Machine-learning estimates, not calculations

## diamond-cubic germanium, substitutional bismuth dopant neighboring a chromium interstitial defect
ML-HSE06 results
pair binding energy (positive if bound) for (Bi_Ge–Cr_i)[2+] formed from Bi_Ge[1+] + Cr_i[1+]: -0.15 eV

## C (Fd-3m), Li on C's site next to interstitial H
surrogate HSE06 results
pair binding energy (positive if bound) for neutral pair from neutral constituents: 4.1 eV

## monoclinic hafnium oxide (P2_1/c, #14), iron on the hafnium site neighboring a manganese interstitial defect
ML-predicted HSE06 results
pair binding energy (positive if bound) for E_F at the CBM: 0.1 eV

## IGZO (InGaZnO4) (P2/m, #10), gallium antisite on the indium site neighboring germanium on the indium site, an ordered alloy
ML-estimated HSE06 results
pair binding energy (positive if bound) for E_F at midgap: -0.01 eV

## 4H-silicon carbide (P6_3mc, #186), sulfur on the carbon site neighboring titanium on the carbon site
surrogate HSE06 results
pair binding energy (positive if bound) for E_F at the CBM: 0.56 eV

## ZB gallium arsenide, arsenic antisite on the gallium site neighboring a vacancy on the arsenic sublattice
estimated HSE06 results
pair binding energy (positive if bound) for (As_Ga–V_As)[0] formed from As_Ga[1+] + V_As[1-]: 1.47 eV

## h-boron nitride (P6_3/mmc, #194), aluminum on the boron site neighboring an oxygen interstitial defect
ML-predicted HSE06 results
pair binding energy (positive if bound) for (Al_B–O_i)[1+] formed from Al_B[0] + O_i[1+]: 1.06 eV

## rhombohedral LaAlO3 (R-3c), Sc on Al's site next to Zn on Al's site
ML-HSE06 results
pair binding energy (positive if bound) for E_F at the VBM: 0.11 eV

## cubic calcium fluoride, silicon on the fluorine site neighboring a carbon interstitial defect
ML-HSE06 results
pair binding energy (positive if bound) for (Si_F–C_i)[5+] formed from Si_F[3+] + C_i[2+]: 0.92 eV

## HfZrO4 (Pc), Ge on Hf's site next to Mn on Zr's site, an ordered alloy
estimated HSE06 results
pair binding energy (positive if bound) for (Ge_Hf–Mn_Zr)[5-] formed from Ge_Hf[2-] + Mn_Zr[3-]: -0.56 eV

## cubic zinc telluride, tantalum on the zinc site neighboring a vacancy on the tellurium sublattice
ML-HSE06 results
pair binding energy (positive if bound) for E_F at the VBM: -0.54 eV

## beta-silicon nitride, germanium on the silicon site neighboring sodium on the silicon site
ML-predicted HSE06 results
pair binding energy (positive if bound) for E_F at the VBM: 0.19 eV

## B4 zinc oxide, fluorine interstitial defect neighboring a potassium interstitial defect
surrogate HSE06 results
pair binding energy (positive if bound) for E_F at the VBM: 0.09 eV

## wurtzite beryllium oxide, chlorine interstitial defect neighboring a nitrogen interstitial defect
estimated HSE06 results
pair binding energy (positive if bound) for (Cl_i–N_i)[0] formed from Cl_i[1+] + N_i[1-]: 2.68 eV

## MgO (Fm-3m), Al on Mg's site next to Be on Mg's site
ML-predicted HSE06 results
pair binding energy (positive if bound) for (Al_Mg–Be_Mg)[1+] formed from Al_Mg[1+] + Be_Mg[0]: 0.16 eV

## α-quartz silica (P3_221, #154), beryllium on the silicon site neighboring a vacancy on the oxygen sublattice
surrogate HSE06 results
pair binding energy (positive if bound) for E_F at the CBM: 0.23 eV